Estimates from a network trained on simulations (not simulated directly).

When amorphous 86ZnO–10.4MgO–3.6Ga2O3 (mol%) is calculated with ML-r2SCAN+rVV10 (remark: a learned potential made the glass), the ρ is 5.23 g/cc.